Estimated by a model fitted to DFT

ML-estimated HSE06 run on alpha-Al2O3 (R-3c), Mg substituting for Al immediately neighbouring the Fe_Al substitutional defect finished: charge-conserving binding energy for Fe_Al(+1) + Mg_Al(-1) → Fe_Al–Mg_Al(0) = 0.68 eV
ML-r2SCAN run on ZrSiO4, interstitial Ga atoms in the +1 charge state, zircon-type finished: long-range migration barrier = 0.23 eV
ML-HSE06 run on 4H-SiC, Cl on C's site next to interstitial Na finished: binding energy (positive if they attract) (Cl_C(+1) + Na_i(+1) → Cl_C–Na_i(+2)) = 0.16 eV
ML-estimated HSE06 run on tetragonal SrTiO3 (I4/mcm), Mn substituting for Sr and a single Fe atom replacing Ti on neighbouring sites finished: stabilization energy of the pair in Fe_Ti(-1) + Mn_Sr(-1) → Fe_Ti–Mn_Sr(-2) = 0 eV
ML-estimated r2SCAN run on InP (F-43m), Cu hopping via vacancies, zinc-blende, on In's site, paired with a vacancy of In, charge -5 finished: migration barrier = 1.79 eV
estimated HSE06 run on wurtzite AlN, nearest-neighbor pair of a nitrogen interstitial and substitutional strontium on the aluminum sublattice finished: pair binding energy at total charge -1 = 0.59 eV
surrogate HSE06 run on diamond-cubic Ge, Ti occupying one Ge site adjacent to Pd at a site normally held by Ge finished: energy lowering upon pairing, Pd_Ge(0) + Ti_Ge(0) → Pd_Ge–Ti_Ge(0) = 0.44 eV
ML-predicted HSE06 run on rutile SnO2 (P42/mnm), Nb_Sn-Ti_Sn complex finished: binding energy (positive if they attract) (Fermi level at the valence band's top) = -0.08 eV
estimated HSE06 run on HfZrO4 (Pc), Ca atom occupying a Hf site next to In substituting for Zr, an ordered alloy (remark: shallow levels aren't counted) finished: -1/-3 level, VBM-referenced = 1.45 eV
estimated HSE06 run on cubic GaAs, Nb on Ga's site next to Ti on Ga's site finished: binding energy (positive if they attract) (between neutral defects) = 0.18 eV
ML-estimated HSE06 run on A-La2O3, Mo on La's site next to interstitial H finished: fixed-charge binding energy for Mo_La(-3) + H_i(-1) → Mo_La–H_i(-4) = 0.1 eV
ML-HSE06 run on beta-Si3N4 (P63/m), complex of the Hf_Si substitutional defect and substitutional P on the Si site at nearest-neighbour separation finished: pair binding energy (Hf_Si(-1) + P_Si(-1) → Hf_Si–P_Si(-2)) = 0.91 eV
ML-HSE06 run on monoclinic HfO2 (P21/c), Li_i-O_i complex (remark: shallow levels aren't counted) finished: transition level above valence band (+1/-1) = 2.12 eV
ML-predicted HSE06 run on hafnon (HfSiO4), carbon at a silicon site paired with a cobalt interstitial finished: fixed-charge binding energy for C_Si(0) + Co_i(+2) → C_Si–Co_i(+2) = 1.31 eV
ML-predicted HSE06 run on CaF2 (Fm-3m), complex of Si substituting for Ca and a Be atom at an interstitial site finished: binding energy at E_F = the conduction band's bottom = 2.26 eV
surrogate HSE06 run on wurtzite ZnO, Br on O's site next to interstitial N finished: defect-pair binding energy for Br_O(+1) + N_i(0) → Br_O–N_i(+1) = -0.27 eV